Machine-learning estimates, not calculations

{"formula": "zinc(II) selenide", "case": "Li–Te complex (Li(Zn)–Te(Se))", "xc": "ML-HSE06 hybrid DFT", "binding energy Eb (Li(Zn)⁻¹ + Te(Se)⁰ ⇌ (Li(Zn)-Te(Se))⁻¹, energy cost of separating the pair) [eV]": 0.13}
{"formula": "hafnium orthosilicate", "sg": "I4₁/amd, tetragonal", "case": "C–Mg complex (C(Si)–Mg(Hf))", "xc": "ML-predicted HSE06 hybrid DFT", "binding energy Eb (neutral pair from neutral constituents, energy cost of separating the pair) [eV]": 1.37}
{"formula": "aluminum nitride", "case": "Y–Mn complex (Y(Al)–Mnᵢ)", "xc": "surrogate HSE06 hybrid DFT", "binding energy Eb (Y(Al)⁰ + Mnᵢ⁰ ⇌ (Y(Al)-Mnᵢ)⁰, energy cost of separating the pair) [eV]": 0.36}
{"formula": "zinc(II) oxide", "case": "Ga–Se complex (Ga(Zn)–Se(O))", "xc": "estimated HSE06 hybrid DFT", "binding energy Eb (Ga(Zn)⁺¹ + Se(O)⁰ ⇌ (Ga(Zn)-Se(O))⁺¹, energy cost of separating the pair) [eV]": -0.05}
{"formula": "rutile SnO2", "sg": "P42/mnm", "case": "Nb on Sn's site next to interstitial Be", "xc": "surrogate HSE06 hybrid DFT", "binding energy Eb (Nb(Sn)⁺¹ + Beᵢ⁺² + 2 e⁻ ⇌ (Nb(Sn)-Beᵢ)⁺¹, energy cost of separating the pair) [eV]": -0.39}
{"formula": "anatase titania", "case": "Hf–vacancy complex (Hf(Ti)–Vac(O))", "xc": "estimated HSE06 hybrid DFT", "binding energy Eb (neutral pair from neutral constituents, energy cost of separating the pair) [eV]": -0.21}
{"formula": "HZO", "sg": "Pc, monoclinic", "case": "Al–Li complex (Al(Hf)–Liᵢ), ordered alloy structure", "xc": "ML-estimated HSE06 hybrid DFT", "binding energy Eb (Al(Hf)⁰ + Liᵢ⁺¹ ⇌ (Al(Hf)-Liᵢ)⁺¹, energy cost of separating the pair) [eV]": 0.59}
{"formula": "cubic diamond (carbon)", "case": "P–Mn complex (P(C)–Mnᵢ)", "xc": "ML-HSE06 hybrid DFT", "binding energy Eb (neutral pair from neutral constituents, energy cost of separating the pair) [eV]": 2.43}